According to ML-r2SCAN+rVV10, the (001) surface of K4BaI6 (P21/m) has a surface energy per unit area of 0.21 J/m^2. At the ML-r2SCAN+rVV10 level, C(100) (Fd-3m)/AlAs(100) (F-43m) (remark: this method failed a lab check) shows a work of separation W_sep of 3.42 J/m^2. At the ML-r²SCAN level, B2CuRh3(10-10) (P63/mmc, hexagonal) shows an energy of hydrogen adsorption with the regularized-restored SCAN (r²SCAN) functional of -0.55 eV. According to ML-r2SCAN+rVV10, SnCd14Te16(211) (I-42m, tetragonal) has a surface energy per unit area of 0.46 J/m^2. According to ML-r²SCAN, SnCaSb2O8 (C2/m, monoclinic) (T = 300 K) has an isotopically pure κ_ph of 12.0 W m⁻¹ K⁻¹. At the ML-r2SCAN+rVV10 level, C38H30N2O2 (P-1) shows a m_e* of 6.2 m₀. At the ML-r2SCAN on a learned potential's paths level, magnesium diffusion via vacancies in SnMgAs2 (I-42d, tetragonal) (ion charge: 2, path: the easiest) shows a migration energy of 1.02 eV. According to ML-r²SCAN, Ta3Ba2CsO10 (P4/mmm, tetragonal) has a high-frequency dielectric constant ε_∞ of 4.17. According to ML-r²SCAN, Cr3CuHf4 (Pmmm) has a mean linear CTE at room temperature of 9.7 ppm/°C. At the ML-r²SCAN level, the crystalline RuTa/a-Al2O3 interface (remark: a learned potential made the glass) shows a rigid work of separation of 3.14 J/m^2. At the ML-r2SCAN+rVV10 level, In4CuSiAg3Se10 (P-1, triclinic) shows a predicted E_g of 0.56 eV. According to ML-HSE06, Rb4AsF6 (R-3c) has a predicted E_g of 1.94 eV. At the ML-r²SCAN level, WGe2/Si(100), with interfacial Li shows an energy per unit interface area of 0.92 J/m^2. At the ML-r²SCAN level, Sr3Fe2O5S (I-4m2) shows an ε(0) of 22.7. According to ML-r2SCAN+U+rVV10, Fe4PH18C6O22 (P21/c) (remark: without LO-TO splitting) has an ω_max(Γ) of 3775 cm-1. According to ML-BEEF-vdW, on RPBE's structures, the (111) surface of Y2PtSi3 (Fmmm) has a BEEF-vdW-computed energy of adsorption for CH3 of 0.41 eV. At the ML-r2SCAN+rVV10 with HSE06 band edges level, a TiB(001) (Pnma)/AlN(11-20) (P63mc) Schottky contact (remark: this method failed a lab check) shows an n-type SBH of 2.46 eV. At the ML-HSE06 + SOC level, the junction between In0.0625Al0.125Ga0.8125N and AlN (substrate: GaN(10−10)) (remark: this method failed a lab check) shows a CBM of AlN relative to In0.0625Al0.125Ga0.8125N of 1.23 eV. According to ML-r²SCAN, Cu4MnSc5 (P4/mmm, tetragonal) has a plasma energy of 4.18 eV. According to ML-r²SCAN, the (10-14) surface of BiGe4Te5 (R-3m) has a surface energy per unit area of 0.17 J/m^2. According to ML-r2SCAN+rVV10, glassy Si0.82Ca0.18OxNy (N/(N+O) = 0.05) (remark: a learned potential made the glass) has an energy of formation from the elements of -2.93 eV per atom. According to ML-r²SCAN, Au7Sn22Ni2Ca7Sr(110) (I4mm, tetragonal) has a surface energy per unit area of 0.60 J/m^2. According to ML-HSE06, a cesium-on-strontium antisite (Cs(Sr)) in YSr4CsAs4 (P21/m, monoclinic) (remark: further charges may be stable) has a (0/+) donor level above the valence band of 0.18 eV. At the ML-r2SCAN+rVV10 level, glassy SiO2-P2O5-BaO-GeO2 (17.4 mol% BaO, 16.3 mol% P2O5 and 7 mol% GeO2, balance SiO2) (remark: a learned potential made the glass) shows an energy of formation from the elements of -2.78 eV per atom.